Machine-learning estimates for materials that may not exist (not simulated directly):

ML-PBEsol gives rhombohedral Sn2GaNb2Mg2BaO12 in #160 a bulk modulus of 141 GPa.
ML-r²SCAN gives amorphous SiO2/HfO2 with an oxide layer of 50% Tb and 50% Na (remark: a learned potential made the glass; this method failed a lab check; the HfO2 is largely crystalline) a ΔVT of -1.086 V.